# Surrogate-model predictions (not calculations)

At the ML-r2SCAN level, La3Rh4Pt2Sn2 (P-3m1, trigonal) shows an estimated band gap of 0.00 eV.
According to ML-r2SCAN+rVV10, SrPb2(BO3)2 (P21, monoclinic) has an electron effective mass of 1.01 electron masses.
At the ML-r2SCAN with HSE06 band edges level, InGaP2(110) contacted by TaAl3 (remark: this method failed a lab check) shows an electron barrier of 0.68 eV.
At the ML-HSE06 level, Cd(SH)I (P63mc, hexagonal) shows an electronic permittivity of 4.44.
According to ML-r2SCAN, amorphous HfO2 with a CdHf metal gate (remark: a learned potential made the glass; this method failed a lab check) has an effective work function of 3.51 eV.
At the ML-r2SCAN+rVV10 level, a Pb(100) contact to ML GeS shows a unrelaxed work of separation of 0.42 J/m².
According to ML-r2SCAN, amorphous Al2O3–SiO2–Y2O3 (50 mol% Al2O3, 41.3 mol% SiO2, 8.7 mol% Y2O3) (remark: a learned potential made the glass) has a static dielectric constant of 8.1.
At the ML model of a learned potential level, amorphous SiO2–La2O3 (66.7 mol% SiO2, 33.3 mol% La2O3) shows a density of 4.55 g/cm³.
According to ML-HSE06, SrNi2Sb4O14 (P21, monoclinic) has an electronic permittivity of 4.51.
According to ML-r2SCAN+rVV10, amorphous Mg11O62H27 (at.%, mass density 2.372 g cm⁻³) (remark: a learned potential made the glass) has a Young's modulus of 125 GPa.
According to ML-r2SCAN+rVV10, CaLaO2F (P4mm, tetragonal) has a hole mass of 2.32 m_e.
At the ML-HSE06 level, Rb2Mg2Si2O7 (P-31m, trigonal) (remark: without LO-TO splitting) shows a highest zone-center phonon of 987 cm⁻¹.
At the ML-r2SCAN+U level, Ba3VO5 (I4/mcm, tetragonal) shows a hole mass of 16.1 m_e.
According to ML-r2SCAN+rVV10, P21/c NdSe2(100) on Fm-3m Cs2ZrCl6(111) (remark: this method failed a lab check) has a work of separation of 0.27 J/m².
According to ML-r2SCAN, Sc2ZrAs2 (P4/mbm, tetragonal) has a plasma frequency of 2.45 eV.
According to ML-r2SCAN, amorphous Ge23Te30Se47 (at.%) (remark: a learned potential made the glass) has a static dielectric constant of 12.7.
According to ML-r2SCAN with HSE06 band edges, substitutional manganese on the copper site (Mn_Cu) in CuPdSbSe3 (P212121, orthorhombic) (remark: further charges may be stable) has a transition level above valence band (+1/0) of 0.99 eV.
According to ML-r2SCAN, ZrYO2(O2) (Cm, monoclinic) has a shear modulus of 63 GPa.
According to ML-r2SCAN, the (111) face of Heusler ScPt2In has a surface energy of 1.36 J/m².
According to ML-r2SCAN, the dilute limit of Ir doping in metallic rhodium (Fm-3m, cubic) has a heat of solution from its element of -0.02 eV.
According to ML-r2SCAN+rVV10 with HSE06 band edges, C2/c Y2SiO5(11-1) on Fm-3m Mg2Si(111) has a valence offset (film less substrate) of -4.79 eV.
According to ML-HSE06+SOC, the GaP–Al0.6875Ga0.3125As0.875P0.125 heterointerface grown on Zn0.8125Cd0.1875S(110) (remark: this method failed a lab check) has a hole barrier from the first layer into the second of -0.21 eV.
According to ML-r2SCAN with HSE06 band edges, a selenium interstitial (Se_i) in ordered Cd0.125Mg0.875Se (F-43m, cubic) (growth conditions giving the lowest defect formation energy) (remark: further charges may be stable) has a formation energy with Fermi level in mid gap of 1.50 eV.
At the ML-r2SCAN+rVV10 with HSE06 band edges level, substitutional carbon on the arsenic site (C_As) in Ca5Sn2As6 (Pbam, orthorhombic) (growth conditions giving the lowest defect formation energy) (remark: further charges may be stable) shows a formation energy with Fermi level in mid gap of 2.70 eV.